Calculated results with some random noise added

corundum (Al2O3), Ge occupying one Al site as a nearest neighbour of substitutional Cl on the O site by approximate HSE06 => binding energy (Fermi level at the valence band's top) -0.95 eV
monoclinic HfO2 (space group P21/c), extra, interstitial F atom beside an In_Hf substitution by approximate HSE06 (remark: In_Hf–F_i(0) can rearrange into a lower defect; the host may rearrange around In_Hf–F_i(0); In_Hf–F_i can rearrange into a lower defect; the host may rearrange around F_i(0); F_i can rearrange into a lower defect) => E_B (neutral) 1.48 eV